Read every value below as a machine-learned estimate of what the stated method would give, not as a calculation or measurement. Some random noise has been added.

At the ML-predicted HSE06 level, the binding energy (energy released when two neutral defects form a neutral pair) for a vacancy left by a missing Ge atom next to substitutional Ag on the Ge site in germanium is about 1.3 eV.
The entry for the W interstitial trapped by a vacancy whose nearest neighbours include one B in silicon records the ML-predicted HSE06 trapping energy (energy released when the neutral cluster binds one more neutral interstitial) as 4.0 eV.
The short answer is that the ML-predicted HSE06 binding energy (drop in energy from two distant neutral defects to one neutral pair) for the 1NN complex of Pd at an interstitial site with a single B interstitial in diamond is 3.9 eV.
According to ML-predicted r2SCAN+rVV10, the work of separation (relaxed separated slabs minus the joined interface, per unit area, with the impurity on its preferred side) for the Cd(0001)-on-HfC(001) (rock salt structure) interface carrying 6.5 atoms of C per square nanometre (remark: this method has passed no lab check, and failed one on pairs that react) equals 1.57 J/m².
The table lists the ML-predicted HSE06 neutral-pair binding energy for an extra Ni atom between lattice sites and S at a site normally held by N side by side in GaN as 0.85 eV.
The predicted relaxed interfacial work of separation for a layer of Fe(110) on a substrate of rock salt-type TiN(001) with N at a dose of 5.6e14 cm^-2 sandwiched between them (remark: not checked against measurements), using ML-predicted r2SCAN, is 1.7 J/m².
With exchange and correlation described by ML-predicted r2SCAN, the work of adhesion (energy per area to part the interface into relaxed surfaces, leaving the impurity where the energy is lower) for a film of Na(110) on BaO(001) (rock salt structure) with F at 0.40 monolayer coverage at the interface (remark: not checked against measurements) is 0.4 J/m2.
Within the ML-predicted HSE06 approximation, the defect-pair binding energy (all species neutral, positive for attraction) for H at a site normally held by O in the first coordination shell of Sb on the In sublattice in crystalline InGaZnO4, with Ga and Zn ordered in rows takes the value 0.4 eV.
According to ML-predicted r2SCAN, the dopant segregation energy (best interface site relative to the semiconductor interior, negative if the interface is preferred) for S at an interstitial site at the Zr/Si(111) interface (remark: an idealized interface) equals -3.68 eV.
